{"formula": "monoclinic AgGaP₂S₆", "sg": "C2/c, No. 15", "case": "at 300 K", "xc": "ML-r2SCAN+rVV10", "phonon thermal conductivity of the isotopically pure crystal [W/mK]": 0.97}
{"formula": "tetragonal HfAl₃ (hafnium trialuminide)", "sg": "I4/mmm, No. 139", "xc": "ML-r2SCAN", "average linear thermal expansivity at T = 300 K [ppm/°C]": 10.0}
{"formula": "bilayer Pd3Pb2Te2", "xc": "ML-r2SCAN+rVV10", "remark": "this method failed a lab check", "work of separation [J/m^2]": 0.572}
{"formula": "Cu9Cd3SnAs3S13", "sg": "R3", "xc": "ML-r2SCAN", "hole effective mass mh* [m_e]": 1.06}
{"formula": "amorphous SiO₂–HfO₂ dielectric stack incorporating a layer of Gd–Zr–O with cation fractions of 50% Gd and 50% Zr", "xc": "ML-r2SCAN", "remark": "a learned potential made the glass; this method failed a lab check; the HfO2 is largely crystalline", "threshold voltage shift ΔVth [V]": -0.257}
{"formula": "orthorhombic Li₂SiSe₂S", "sg": "Cmc2₁, No. 36", "xc": "ML-r2SCAN, quasi-harmonic to first order", "r²SCAN orientation-averaged coefficient of linear thermal expansion at 300 K [ppm/°C]": 15.1}
{"formula": "film of tin (101) (I4₁/amd) on YGe (111) (Cmcm)", "xc": "ML-r2SCAN+rVV10", "remark": "this method failed a lab check", "work of separation [J/m^2]": 1.45}
{"formula": "tetragonal manganese(II) metasilicate garnet", "xc": "ML-r2SCAN+U", "hole effective mass mh* [m_e]": 22.4}